Surrogate-model predictions

[estimated r2SCAN+rVV10] tetragonal cobalt distannide (100) with a hexagonal ruthenium(10-11) overlayer: ideal work of separation (W_sep) = 2.82 J/m2
[estimated r2SCAN+rVV10] P21/m HfS3(001) on R-3 ZnSnF6(01-12): ideal work of separation (W_sep) = 0.19 J/m2
[estimated r2SCAN+rVV10] antimony(0001) coating on B-terminated yttrium diboride (0001) (aluminium diboride type) (remark: this method has passed no lab check, and failed one on pairs that react): separation work = 1.53 J/m2
[estimated r2SCAN+rVV10] tetragonal Nb5Te4(110) with an orthorhombic Ag3Sn(021) overlayer: ideal work of separation (W_sep) = 0.89 J/m2
[estimated r2SCAN+rVV10] gold(111) coating on Ti-terminated Ti2GaC(0001) (211 MAX type) (remark: this method has passed no lab check, and failed one on pairs that react): separation work = 4.23 J/m2
[estimated r2SCAN+rVV10] antifluorite magnesium silicide (110) with a rhombohedral LaCuO3(10-14) overlayer (remark: this method failed a lab check: work of separation): ideal work of separation (W_sep) = 3.6 J/m2
[estimated r2SCAN+rVV10] rhombohedral calcium cyanamide (01-12) with a bcc tantalum(110) overlayer (remark: this method failed a lab check: work of separation): ideal work of separation (W_sep) = 1.15 J/m2
[estimated r2SCAN+rVV10] rhombohedral praseodymium aluminate (01-12) with a cubic TiIr3(110) overlayer (remark: this method failed a lab check: work of separation): ideal work of separation (W_sep) = 2.16 J/m2
[estimated r2SCAN+rVV10] orthorhombic ScAlN2(010) [wurtzite (10-10)] with a hexagonal beryllium(0001) overlayer (remark: this method failed a lab check: work of separation): ideal work of separation (W_sep) = 2.25 J/m2
[estimated r2SCAN+rVV10] perovskite calcium stannate (010) with a L12 HfIr3(110) overlayer (remark: this method failed a lab check: work of separation): ideal work of separation (W_sep) = 3.12 J/m2
[estimated r2SCAN+rVV10] β-BeO2H2(101) with a rhombohedral alumina(0001) overlayer: ideal work of separation (W_sep) = 1.04 J/m2
[estimated r2SCAN+rVV10] cubic Li2AgSb(100) with a cubic ZrRh3(111) overlayer (remark: this method failed a lab check: work of separation): ideal work of separation (W_sep) = 2.25 J/m2
[estimated r2SCAN+rVV10] Pbcn V2C(010) on Pm-3m MgAu(110): ideal work of separation (W_sep) = 2.68 J/m2
[estimated r2SCAN+rVV10] orthorhombic Ba2ZnAs2(010) with a hexagonal palladium silicide (10-10) overlayer (remark: this method failed a lab check: work of separation): ideal work of separation (W_sep) = 1.46 J/m2
[estimated r2SCAN+rVV10] orthorhombic nickel germanide (101) with a bcc tantalum(100) overlayer: ideal work of separation (W_sep) = 4.4 J/m2
[estimated r2SCAN+rVV10] tetragonal Cu2HgGeS4(110) with a β-BaCu4S3(010) overlayer: ideal work of separation (W_sep) = 0.69 J/m2
[estimated r2SCAN+rVV10] Ibam Ti6Ge5(010) on Cmcm ZrSi2(010): ideal work of separation (W_sep) = 3.1 J/m2
[estimated r2SCAN+rVV10] P-6m2 WC(10-10) on Amm2 BaTiO3(100) (remark: this method failed a lab check: work of separation): ideal work of separation (W_sep) = 1.43 J/m2
[estimated r2SCAN+rVV10] ruthenium aluminide (110) coating on titanium dioxide (001) (anatase structure) (remark: this method failed a lab check: a work of adhesion's change between two substrates): separation work = 1.57 J/m2
[estimated r2SCAN+rVV10] Pm-3m TbHg(110) on F-43m CdSe(110) (remark: this method failed a lab check: work of separation): ideal work of separation (W_sep) = 1.47 J/m2
[estimated r2SCAN+rVV10] cubic gallium phosphide (110) with a cubic potassium selenide (110) overlayer: ideal work of separation (W_sep) = 0.68 J/m2
[estimated r2SCAN+rVV10] P42/mnm SnO2(100) on Cmc21 Ag2GeS3(100): ideal work of separation (W_sep) = 0.3 J/m2
[estimated r2SCAN+rVV10] cubic TmMg(100) with a hexagonal carbon(0001) overlayer: ideal work of separation (W_sep) = 1.54 J/m2
[estimated r2SCAN+rVV10] B20 PdGa(100) with a cubic SrTl(111) overlayer: ideal work of separation (W_sep) = 1.74 J/m2
[estimated r2SCAN+rVV10] I4mm Pb2ZrTiO6(100) [perovskite (110)] on Fm-3m K2Te(110): ideal work of separation (W_sep) = 0.92 J/m2
[estimated r2SCAN+rVV10] cubic iron(110) with a β′-TaRu(110) overlayer: ideal work of separation (W_sep) = 4.84 J/m2
[estimated r2SCAN+rVV10] cubic ScPt(110) with a rock-salt terbium monotelluride (100) overlayer: ideal work of separation (W_sep) = 1.32 J/m2
[estimated r2SCAN+rVV10] Fd-3m MgRh2O4(100) on Pm-3m BaSnO3(100): ideal work of separation (W_sep) = 2.21 J/m2
[estimated r2SCAN+rVV10] CsCl-type thorium monotelluride (110) with a tetragonal copper dialuminide (211) overlayer: ideal work of separation (W_sep) = 1.81 J/m2
[estimated r2SCAN+rVV10] β-ZrMo2O8(20-1) with a tetragonal Ti5Se4(110) overlayer (remark: this method failed a lab check: work of separation): ideal work of separation (W_sep) = 1.56 J/m2
[estimated r2SCAN+rVV10] trigonal magnesium bromide (0001) with an orthorhombic silver thiophosphate (010) overlayer: ideal work of separation (W_sep) = 0.21 J/m2
[estimated r2SCAN+rVV10] fcc nickel(111) with a C15 MgCu2(100) overlayer: ideal work of separation (W_sep) = 3.11 J/m2